Calculated results with some random noise added

According to approximate r2SCAN, diffusing N interstitials in charge state -1 in GaSb (zinc-blende) (remark: r2SCAN's barrier changed by -0.35 eV from the smaller supercell to the larger, so it may not be converged in the cell's size; The final single points moved r2SCAN's barrier by +0.31 eV, so it depends on the k-points, or on which electronic state a run finds) has a hopping barrier for long-range diffusion (in all three dimensions) of 1.63 eV. According to approximate HSE06, a complex of chlorine replacing a carbon atom and a fluorine atom at an interstitial site in 4H-SiC has a binding energy in the neutral charge state of 4.16 eV. According to approximate HSE06, the first-neighbour pair formed by a single N atom replacing O and F at a site normally held by O in theta-Al2O3 has a +2/+1 level relative to the VBM of 1.05 eV. At the approximate HSE06 level, interstitial cobalt beside a Sn_Si substitution in silicon shows a binding energy (Fermi level at the conduction band's bottom) of 0.09 eV.